Rb16HgZn4Sb8 [R-3m], temperature: 300
functional: ML-r²SCAN
mean lattice thermal conductivity with one isotope of each element at 300 K by the Boltzmann equation in r2SCAN: 0.312 W/(m K)

a-SiO2/Al3W interface
functional: ML-r²SCAN
remark: a learned potential made the glass
unrelaxed work of separation: 0.67 J/m²